A fitted model's guesses (not first-principles results)

When Th2Zr9Ge2C10 (Pmc21, no. 26) is calculated with ML-DFT (r2SCAN), the resistivity at 300 K is 45 μΩ cm.
When amorphous Hf56Y40Al4 oxide is calculated with ML-r2SCAN+rVV10 (remark: a learned potential made the glass), the density is 7.6 g/cm³.
We ran ML-r2SCAN+rVV10 on Pm-3m ZrRh3(110) on F-43m SiGe(110) (remark: this method failed a lab check) and found that its work of separation is 4.5 J/m².
When La4Ag3Zn (Pmm2) is calculated with ML-DFT (r2SCAN), the shear modulus is 11 GPa.